According to ML-r2SCAN+rVV10 with HSE06 band edges, the Nb<sub>3</sub>Sn(110)/Se(10-10) interface (remark: this method failed a lab check) has an electron barrier of 1.2 eV.
According to ML-DFT (r2SCAN), the (10-14) surface of NaKCl2 (R-3m) has an ionization energy of 6.6 eV.
According to ML-DFT (r2SCAN), K<sub>11</sub>H<sub>4</sub>(0001) surface (R-3m, No. 166) has a surface energy of 0.1 J/m2.
At the ML-hybrid DFT (HSE06) level, an O atom occupying a Sb lattice site (O<sub>Sb</sub>) in Ti<sub>2</sub>Ni<sub>2</sub>GaSb (I-42d, No. 122) (remark: further charges may be stable) shows a transition level above valence band (0/-1) of 0.4 eV.
At the ML-DFT (r2SCAN) level, a dilute solid solution of iridium in Hf (P6<sub>3</sub>/mmc, No. 194) shows a heat of solution from its element of -0.4 eV.
At the ML-DFT (r2SCAN) level, Tm<sub>3</sub>LaMg<sub>8</sub> (P-4m2, No. 115) shows a shear modulus of 24 GPa.
According to ML-r2SCAN with hybrid band edges, Ga<sub>2</sub>AsP with an a-Lu<sub>0.9</sub>Sc<sub>0.1</sub>O<sub>1.5</sub> overlayer (remark: a learned potential made the glass; this method failed a lab check) has an electron barrier of 1.5 eV.
At the ML model of the study of a defect (r2SCAN+rVV10, against HSE06's band edges) level, a Cl interstitial (Cl<sub>i</sub>) in Nd<sub>3</sub>O<sub>2</sub>Br<sub>5</sub> (Pnma, No. 62) (remark: further charges may be stable) shows a defect's formation energy in mid-gap, under the growth that favours it of 2.3 eV.
According to ML-DFT (r2SCAN), In6Ga7SbP14 (R3) has an electronic permittivity of 11.
According to ML-r2SCAN+rVV10 with HSE06 band edges, the Cu<sub>3</sub>Au(111)–single-layer ZrNCl interface (remark: this method failed a lab check) has an electron barrier of 0.2 eV.
According to ML-r2SCAN+rVV10 with HSE06 band edges, the NiSi<sub>2</sub>(110)–single-layer InSe interface (remark: this method failed a lab check) has an electron barrier of 0.5 eV.
According to ML-DFT (r2SCAN), the (112) surface of Gd3Si2O8Br (Ima2) has an ionization energy of 6.3 eV.
At the ML-DFT (r2SCAN) level, the (001) surface of K3RbU4O14 (P2/m) (from the bulk band edges) shows an ionization energy of 4.7 eV.
According to ML-r2SCAN+U, LaCo<sub>2</sub>PaO<sub>6</sub> (R-3, No. 148) has a hole mass of 5 m_e.
At the ML-r2SCAN+rVV10 level, Ba<sub>3</sub>SbAs (P2<sub>1</sub>/c, No. 14) shows a mean electron effective mass of 0.6 m_e.
At the ML-DFT (r2SCAN) level, Sb in Ag at 400 K shows a free energy of segregation to grain boundaries of -0.2 eV.
According to ML-r2SCAN+rVV10, Sr<sub>2</sub>Mn<sub>3</sub>Bi<sub>3</sub>Sb<sub>3</sub>O<sub>20</sub> (I-42m, No. 121) has a mean electron effective mass of 1.2 m_e.
At the ML-r2SCAN+rVV10 level, melt-quenched amorphous Si–Ca–O–N (30.7 at.% Si, 10.8 at.% Ca, 31 at.% O and 27.5 at.% N) (remark: a learned potential made the glass) shows a Young's modulus of 122 GPa.
At the ML-r2SCAN+rVV10 level, Tl(0001) on RuB2(110) (ruthenium diboride structure) (remark: this method failed a lab check) shows a work of separation of 1.6 J/m².
At the ML-DFT (r2SCAN) level, Mg<sub>2</sub>InGaO<sub>5</sub> (P6<sub>3</sub>/mmc, No. 194) shows an electronic permittivity by r2SCAN of 3.5.
According to ML-r2SCAN+rVV10, In(101) on Sc-ended ScB2(11−21) (aluminium diboride structure) (remark: this method failed a lab check) has a work of separation of 1.7 J/m².
According to ML-DFT (r2SCAN), ZrHf<sub>2</sub>B<sub>4</sub>(015) surface (Immm, No. 71) has a surface energy of 3.0 J/m2.
At the ML-DFT (r2SCAN) level, the a-Al<sub>2</sub>O<sub>3</sub>/crystalline W<sub>3</sub>YC<sub>4</sub> interface (remark: a learned potential made the glass) shows a unrelaxed work of separation of 1.8 J/m².
According to ML-r2SCAN+rVV10, AgBSe<sub>2</sub> (C2/m, No. 12) (absolute temperature 300 K) has an isotopically pure lattice thermal conductivity of 0.8 W/(m K).